Estimates, from a fitted model

For each compound: ML-estimated bulk modulus K [gigapascals]; ML-estimated coefficient of thermal conductivity [W/(m K)]; ML-estimated energy of formation [eV/atom]; ML-estimated Debye θ [K]
KSn2B2: 48.0, 16.7, -0.07, 298
SrNb2V2S11: 39.9, 1.33, -1.08, 276
EuSbO4: 152, 6.2, -2.57, 407
Ga6Cu2Te11: 38.4, 3.14, -0.41, 212
Ho2O7Os2: 198, 3.57, -2.45, 408
K2NbSnS9: 20.8, 1.01, -0.82, 219
OsC2: 379, 73, 0.23, 605
Fe4WSe8: 45.3, 1.72, -0.40, 224
PRbCl4: 9.0, 0.75, -1.25, 149
KFePO4 (space group Pnma): 61, 2.38, -2.35, 437
Cr1.92V0.08B20.2: 218, 27.7, -0.17, 1150
CuLiO2 (space group C2/m): 72, 9.3, -1.30, 456
RbAlS2 (space group Pbca): 23.3, 1.55, -1.57, 220
LaFeSeS2: 64, 1.48, -1.49, 256
TeBr2 (space group Pnma): 13.3, 0.89, -0.32, 126
Hg2Os: 103, 16.7, 0.29, 174